Estimates from a network trained on simulations for real and hypothetical materials

Crystal  Theory  Minimum distance across the interface d_min [Å]
cubic BaF₂(110) covered by tetragonal SrHBr(001)  ML-r²SCAN+rVV10  3.23
cubic TiRu(110) covered by monoclinic MoO₂(100)  ML-r²SCAN+rVV10  1.96
4H SiC(101̄0) covered by trigonal BaZnO₂(101̄2)  ML-r²SCAN+rVV10  1.62
trigonal Ag₂F(011̄1) covered by cubic Laves phase LuIr₂(100)  ML-r²SCAN+rVV10  2.17
Im-3m Nb(110) on I4/mmm NbGa3(112), fit 2  ML-r²SCAN+rVV10  2.66
R-3m Ba2NF(10-14) on I-42d CuAlS2(101)  ML-r²SCAN+rVV10  1.74
cubic TiN(100) covered by trigonal La₂O₂S(0001)  ML-r²SCAN+rVV10  2.04
orthorhombic AlGaN₂(110) [wurtzite (10-10)] covered by orthorhombic FeAl₆(100), lattice match 3  ML-r²SCAN+rVV10  1.90
I-42d SiO2(101) on Pm-3m Ca3SnO(110)  ML-r²SCAN+rVV10  2.16
Fd-3m Ca2Ta2O7(110) on Fm-3m LiF(100)  ML-r²SCAN+rVV10  1.97
Pm-3m CsBr(100) on Cmc21 HfGeTe4(010)  ML-r²SCAN+rVV10  3.46
fcc Cu(100) covered by rhombohedral NaScO₂(101̄4), lattice match 4  ML-r²SCAN+rVV10  2.05
R-3c AlF3(01-12) on R-3c Ga2O3(10-11)  ML-r²SCAN+rVV10  1.81
tetragonal NbAs(001) covered by CuAu-type NbIr(110)  ML-r²SCAN+rVV10  2.61
cubic TiW(110) [bcc (110)] covered by cubic Mg₃NF₃(100)  ML-r²SCAN+rVV10  2.10
hexagonal Hf₅Si₃(101̄0) covered by tetragonal Sn(101)  ML-r²SCAN+rVV10  2.82
I-42d CuGaTe2(110) on P63/mmc Al5C3N(0001)  ML-r²SCAN+rVV10  2.10
P4/nmm TaMoN(001) on Im-3m W(110)  ML-r²SCAN+rVV10  2.22
monoclinic V₂O₅(001) covered by cubic Rb₂O(110)  ML-r²SCAN+rVV10  2.58
hexagonal VB₂(101̄1) covered by tetragonal GeO₂(100)  ML-r²SCAN+rVV10  1.46
P213 CoSi(110) on Pm-3m LaSn3(100)  ML-r²SCAN+rVV10  2.54
Fm-3m Pt(111) on F-43m GaP(111)B  ML-r²SCAN+rVV10  2.29
hexagonal PdTe(101̄0) covered by hexagonal close-packed Lu(101̄1), lattice match 2  ML-r²SCAN+rVV10  2.71
orthorhombic antiperovskite Ba₃GeO(010) covered by orthorhombic PdGe(101)  ML-r²SCAN+rVV10  1.94